Q: What does an ML model of a learned potential give for Y0.34Si0.34Sr0.27Ti0.05O1.56 glass?
A: The density (d) is 4.05 g/cc.

Q: What does an ML model of a learned potential give for amorphous Si52Co34Y10Ti4 oxynitride with 31% N?
A: The density (d) is 3.46 g/cc.

Q: What does an ML model of a learned potential give for amorphous Se60La40 oxynitride with 20% N?
A: The density (d) is 4.85 g/cc.

Q: What does an ML model of a learned potential give for amorphous Ge47Sr38Al15 oxide?
A: The density (d) is 3.90 g/cc.

Q: What does an ML model of a learned potential give for As5Ge5Se90 glass?
A: The density (d) is 4.06 g/cc.

Task: estimate the ML model of a learned potential result for TaSiMgOxNy glass (Ta:Si:Mg = 65:23:12, O:N = 60:40).
Answer: density (d) 6.09 g/cc

Task: estimate the ML model of a learned potential result for SiYOxNy glass (Si:Y = 88:12, O:N = 80:20).
Answer: density (d) 2.76 g/cc

Q: What does an ML model of a learned potential give for Mg0.64Si0.26La0.1O1.31 glass?
A: The density (d) is 3.38 g/cc.

Task: estimate the ML model of a learned potential result for Si0.49Sr0.42La0.09O1.535 glass.
Answer: density (d) 3.76 g/cc

Task: estimate the ML model of a learned potential result for Mg0.36Al0.32Ta0.32O1.64 glass.
Answer: density (d) 5.14 g/cc

Task: estimate the ML model of a learned potential result for Si0.83Sr0.17O1.83 glass.
Answer: density (d) 2.61 g/cc

Q: What does an ML model of a learned potential give for Sc0.82Si0.11Ti0.07O1.59 glass?
A: The density (d) is 3.70 g/cc.

Task: estimate the ML model of a learned potential result for Sb7Se87Si6 glass.
Answer: density (d) 4.13 g/cc

Q: What does an ML model of a learned potential give for Si0.53La0.32Ga0.15O1.765 glass?
A: The density (d) is 3.94 g/cc.

Q: What does an ML model of a learned potential give for LaAlSiOx glass (La:Al:Si = 44:37:19)?
A: The density (d) is 4.52 g/cc.

Q: What does an ML model of a learned potential give for TeScMgOxNy glass (Te:Sc:Mg = 61:34:5, O:N = 94:6)?
A: The density (d) is 4.40 g/cc.

Task: estimate the ML model of a learned potential result for As20Sb17Se42Te21 glass.
Answer: density (d) 5.01 g/cc

Q: What does an ML model of a learned potential give for Si0.55Mg0.4Al0.05O1.575 glass?
A: The density (d) is 2.53 g/cc.

Q: What does an ML model of a learned potential give for As18Sb22Se9Si10Te41 glass?
A: The density (d) is 5.17 g/cc.

Task: estimate the ML model of a learned potential result for Mg0.58Al0.37Sc0.05O1.21 glass.
Answer: density (d) 2.97 g/cc

Task: estimate the ML model of a learned potential result for amorphous Sb20Ge15Se44S21.
Answer: density (d) 4.20 g/cc

Q: What does an ML model of a learned potential give for SiNbOxNy glass (Si:Nb = 80:20, O:N = 64:36)?
A: The density (d) is 3.11 g/cc.

Task: estimate the ML model of a learned potential result for Ge15S67Se10Si8 glass.
Answer: density (d) 2.24 g/cc

Q: What does an ML model of a learned potential give for GaTaOxNy glass (Ga:Ta = 81:19, O:N = 90:10)?
A: The density (d) is 5.10 g/cc.